In0.25Al0.75As/Zn0.5Cd0.5Te interface (substrate: ZnTe(001)); ML-HSE06 + spin-orbit coupling (remark: this method failed a lab check); electron barrier from the first layer into the second 0.28 eV
Al0.125Ga0.875As0.75Sb0.25/In0.25Al0.5625Ga0.1875As interface (substrate: InP(110)); ML-HSE06 + spin-orbit coupling (remark: this method failed a lab check); electron barrier from the first layer into the second 0.23 eV
GaSb/InSb interface (substrate: GaSb(001)); ML-HSE06 + spin-orbit coupling (remark: this method failed a lab check); electron barrier from the first layer into the second -0.15 eV
AlAs/In0.1875Al0.8125As0.5Sb0.5 interface (substrate: GaSb(001)); ML-HSE06 + spin-orbit coupling (remark: this method failed a lab check); electron barrier from the first layer into the second 0.43 eV
Al0.5Ga0.5As0.125Sb0.875/AlAs0.125Sb0.875 interface (substrate: In0.75Al0.25As(001)); ML-HSE06 + spin-orbit coupling (remark: this method failed a lab check); electron barrier from the first layer into the second -0.07 eV
Al0.75Ga0.25As/Al0.5625Ga0.4375As0.9375Sb0.0625 interface (substrate: GaAs(001)); ML-HSE06 + spin-orbit coupling (remark: this method failed a lab check); electron barrier from the first layer into the second 0.09 eV
Al0.8125Ga0.1875As0.9375Sb0.0625/In0.375Al0.625P on InP(001); ML-HSE06 + spin-orbit coupling (remark: this method failed a lab check); electron barrier from the first layer into the second -0.17 eV
Zn0.1875Cd0.8125Se/In0.4375Al0.5625As0.8125P0.1875 interface (substrate: ZnTe(001)); ML-HSE06 + spin-orbit coupling (remark: this method failed a lab check); electron barrier from the first layer into the second 0.54 eV
Ge/Al0.6875Ga0.3125As on InAs(001); ML-HSE06 + spin-orbit coupling (remark: this method failed a lab check); electron barrier from the first layer into the second 0.63 eV
Al0.625Ga0.375As0.5Sb0.5/In0.9375Ga0.0625P interface (substrate: GaAs(001)); ML-HSE06 + spin-orbit coupling (remark: this method failed a lab check); electron barrier from the first layer into the second -0.39 eV
In0.625Ga0.375As/AlAs on GaAs0.3125Sb0.6875(110); ML-HSE06 + spin-orbit coupling (remark: this method failed a lab check); electron barrier from the first layer into the second 0.83 eV
AlAs0.5Sb0.5/In0.4375Al0.5625As interface (substrate: GaSb(001)); ML-HSE06 + spin-orbit coupling (remark: this method failed a lab check); electron barrier from the first layer into the second -0.37 eV
In0.1875Al0.8125As/In0.1875Al0.3125Ga0.5P interface (substrate: InP(001)); ML-HSE06 + spin-orbit coupling (remark: this method failed a lab check); electron barrier from the first layer into the second -0.25 eV
In0.75Al0.25As/In0.3125Al0.6875As0.375P0.625 interface (substrate: InP(001)); ML-HSE06 + spin-orbit coupling (remark: this method failed a lab check); electron barrier from the first layer into the second 0.43 eV
Al0.6875Ga0.3125Sb/In0.5Al0.5As interface (substrate: GaSb(001)); ML-HSE06 + spin-orbit coupling (remark: this method failed a lab check); electron barrier from the first layer into the second -0.80 eV
In0.375Al0.375Ga0.25As/ZnS0.6875Te0.3125 interface (substrate: Ge0.90625Sn0.09375(110)); ML-HSE06 + spin-orbit coupling (remark: this method failed a lab check); electron barrier from the first layer into the second -0.02 eV
In0.4375Ga0.5625As/In0.25Al0.75As0.875P0.125 interface (substrate: MgSe(110)); ML-HSE06 + spin-orbit coupling (remark: this method failed a lab check); electron barrier from the first layer into the second 0.81 eV
In0.6875Ga0.3125P/Si0.53125Ge0.46875 interface (substrate: In0.25Al0.75As(001)); ML-HSE06 + spin-orbit coupling (remark: this method failed a lab check); electron barrier from the first layer into the second -0.30 eV
In0.5Ga0.5As0.5Sb0.5/In0.25Al0.75Sb interface (substrate: GaSb(001)); ML-HSE06 + spin-orbit coupling (remark: this method failed a lab check); electron barrier from the first layer into the second 0.98 eV
AlAs0.125P0.375Sb0.5/GaAs0.375Sb0.625 on InP(110); ML-HSE06 + spin-orbit coupling (remark: this method failed a lab check); electron barrier from the first layer into the second -0.13 eV
Si0.625Ge0.375/Si0.5Ge0.5 interface (substrate: Si0.6875Ge0.3125(001)); ML-HSE06 + spin-orbit coupling (remark: this method failed a lab check); electron barrier from the first layer into the second 0.07 eV
In0.5625Al0.3125Ga0.125P/Al0.1875Ga0.8125As0.125P0.875 interface (substrate: InP(001)); ML-HSE06 + spin-orbit coupling (remark: this method failed a lab check); electron barrier from the first layer into the second -0.31 eV
GaSb/In0.375Ga0.625Sb interface (substrate: InP(001)); ML-HSE06 + spin-orbit coupling (remark: this method failed a lab check); electron barrier from the first layer into the second -0.24 eV
CdS0.5Se0.5/Hg0.125Mg0.875S on Zn0.3125Mg0.6875Te(110); ML-HSE06 + spin-orbit coupling (remark: this method failed a lab check); electron barrier from the first layer into the second 0.57 eV
Hg0.625Zn0.1875Cd0.1875S0.125Se0.875/In0.875Ga0.125As interface (substrate: InP(001)); ML-HSE06 + spin-orbit coupling (remark: this method failed a lab check); electron barrier from the first layer into the second 0.36 eV
Al0.4375Ga0.5625As/AlAs0.1875Sb0.8125 interface (substrate: Al0.4375Ga0.5625As(001)); ML-HSE06 + spin-orbit coupling (remark: this method failed a lab check); electron barrier from the first layer into the second -0.37 eV
In0.625Al0.0625Ga0.3125P/In0.25Al0.75As0.375Sb0.625 on AlSb(001); ML-HSE06 + spin-orbit coupling (remark: this method failed a lab check); electron barrier from the first layer into the second 0.82 eV
Al0.9375Ga0.0625P/In0.1875Al0.3125Ga0.5As0.875Sb0.125 on GaAs(001); ML-HSE06 + spin-orbit coupling (remark: this method failed a lab check); electron barrier from the first layer into the second 0.45 eV
Ge0.9375Sn0.0625/Si0.34375Ge0.65625 on Si(001); ML-HSE06 + spin-orbit coupling (remark: this method failed a lab check); electron barrier from the first layer into the second -0.10 eV
GaAs0.5625Sb0.4375/In0.5Al0.5As0.875Sb0.125 interface (substrate: InAs0.25P0.75(001)); ML-HSE06 + spin-orbit coupling (remark: this method failed a lab check); electron barrier from the first layer into the second 0.10 eV
Mg0.125Zn0.875O/In0.25Ga0.75N interface (substrate: GaN(0001)); ML-HSE06 + spin-orbit coupling (remark: this method failed a lab check); electron barrier from the first layer into the second -0.49 eV
GaP/In0.25Ga0.75P interface (substrate: GaAs(110)); ML-HSE06 + spin-orbit coupling (remark: this method failed a lab check); electron barrier from the first layer into the second 0.10 eV